Estimates, from a fitted model

# ML-estimated highest phonon frequency [cm^-1]; ML-estimated melting point [K]; ML-estimated volume per atom [Å³ per atom]; ML-estimated Debye temperature Θ_D [K]
RbCdSiO3F: 1001, 1400, 15.3, 340
Sr3Cr1.95Ir0.05O8: 868, 1700, 14.1, 370
Bi5P2RbSe11Te2: 360, 890, 29, 150
Cs2Fe(WO4)2: 950, 1300, 17.9, 240
Sn2H2S3: 1673, 570, 20, 190
W0.79Fe0.21O2: 838, 1700, 11.0, 450
Ag4HgP2: 288, 830, 18.6, 170
HfN0.95Cs0.05: 533, 3400, 12.1, 430
Y2SiPb2O9: 833, 1700, 12.8, 390
RbBi2Br7: 181, 630, 35, 110
Cs3PrHfI10: 170, 1000, 45, 110
MnCS3: 1085, 1000, 18.6, 290
Pd3TeO3Cl: 648, 1100, 16.9, 230
KAsPNF8: 1106, 430, 15.1, 200